Machine-learning estimates, not calculations

When SrMg2N2 (0001) on top of hexagonal GaN (10-10) is calculated with surrogate r2SCAN+rVV10, the work of separation is 1.64 J m⁻². We ran surrogate r2SCAN+rVV10 on TiIr3 (110) on top of hexagonal YSi2 (10-11) and found that its work of separation is 4.69 J m⁻². When Pt2Si (100) on top of Ni3Sn4 (001) is calculated with surrogate r2SCAN+rVV10, the work of separation is 2.6 J m⁻². When BiFeO3 (11-20) on top of Ga2Se3 (010) is calculated with surrogate r2SCAN+rVV10, the work of separation is 1.25 J m⁻². When hexagonal GaN (10-10) on top of RuAs2 (010) is calculated with surrogate r2SCAN+rVV10, the work of separation is 1.79 J m⁻². We ran surrogate r2SCAN+rVV10 on Pn-3m Ag2O(110) on P-4m2 AlGaAs2(112) [zincblende (110)] and found that its work of separation is 1.97 J m⁻². When PtSi (100) on top of CdGeAs2 (100) is calculated with surrogate r2SCAN+rVV10 (remark: this method failed a lab check: work of separation), the work of separation is 1.85 J m⁻². When HoAs (100) on top of BiOI (001) is calculated with surrogate r2SCAN+rVV10 (remark: this method failed a lab check: work of separation), the work of separation is 0.49 J m⁻². We ran surrogate r2SCAN+rVV10 on Fm-3m YSe(100) on I4/mcm Ta2B(001) and found that its work of separation is 2.08 J m⁻². We ran surrogate r2SCAN+rVV10 on W5Si3 (100) on top of Ni2B (101) and found that its work of separation is 3.49 J m⁻². We ran surrogate r2SCAN+rVV10 on F-43m BAs(111)A on Pnma SrIn2O4(100) and found that its work of separation is 3.03 J m⁻². We ran surrogate r2SCAN+rVV10 on TiTe2 (0001) on top of RuAl (111) and found that its work of separation is 2 J m⁻². We ran surrogate r2SCAN+rVV10 on ScGe2 (010) on top of tetragonal YSi2 (103) and found that its work of separation is 1.88 J m⁻². We ran surrogate r2SCAN+rVV10 on Fd-3m Ge(100) on R-3m NaScO2(10-14) and found that its work of separation is 0.64 J m⁻². We ran surrogate r2SCAN+rVV10 on Hf (0001) on top of Ta2N (11-2-1) and found that its work of separation is 4.96 J m⁻². When Ba2PbO4 (110) on top of Cu2O (110) is calculated with surrogate r2SCAN+rVV10, the work of separation is 1.48 J m⁻². We ran surrogate r2SCAN+rVV10 on Hf5Ge3 (10-11) on top of NiAl (110) and found that its work of separation is 2.99 J m⁻². We ran surrogate r2SCAN+rVV10 on Co2Si (101) on top of KErTe2 (0001) (remark: this method failed a lab check: work of separation) and found that its work of separation is 0.54 J m⁻². When CuAu3 (110) on top of SrCN2 (01-12) is calculated with surrogate r2SCAN+rVV10 (remark: this method failed a lab check: work of separation), the work of separation is 1.18 J m⁻². When HoTl (110) on top of Mo2B (001) is calculated with surrogate r2SCAN+rVV10, the work of separation is 3.3 J m⁻². When TiSb2 (112) on top of InN (11-20) is calculated with surrogate r2SCAN+rVV10 (remark: this method failed a lab check: work of separation), the work of separation is 1.85 J m⁻². When PrPt2 (111) on top of SrHg (111) is calculated with surrogate r2SCAN+rVV10, the work of separation is 2.64 J m⁻². When P63/mmc Zn(0001) on F-43m ScPtSb(110) is calculated with surrogate r2SCAN+rVV10 (remark: this method failed a lab check: work of separation), the work of separation is 1.54 J m⁻². We ran surrogate r2SCAN+rVV10 on TiSi2 (001) [Cmcm] on top of PtSn (10-10) and found that its work of separation is 1.81 J m⁻². We ran surrogate r2SCAN+rVV10 on P63/mmc Hf(0001) on Pnma TiB(101) and found that its work of separation is 4.97 J m⁻². When Pm-3m YMg(110) on Pm-3m ScPt(110) is calculated with surrogate r2SCAN+rVV10, the work of separation is 2.22 J m⁻². We ran surrogate r2SCAN+rVV10 on Ba2ZrO4 (001) on top of MoO3 (100) and found that its work of separation is 0.45 J m⁻². We ran surrogate r2SCAN+rVV10 on Fm-3m Cu(111) on P-3m1 MgBr2(0001) (remark: this method failed a lab check: work of separation) and found that its work of separation is 0.27 J m⁻². We ran surrogate r2SCAN+rVV10 on CaO (100) on top of LaP (100) and found that its work of separation is 0.59 J m⁻². We ran surrogate r2SCAN+rVV10 on GaP (111)B on top of cubic ZnS (111)B and found that its work of separation is 1.26 J m⁻². We ran surrogate r2SCAN+rVV10 on R-3m CdCl2(0001) on C2/c MgGeO3(11-1) and found that its work of separation is 0.33 J m⁻². We ran surrogate r2SCAN+rVV10 on ZrRu (100) on top of CuAlS2 (110) (remark: this method failed a lab check: work of separation) and found that its work of separation is 2.33 J m⁻².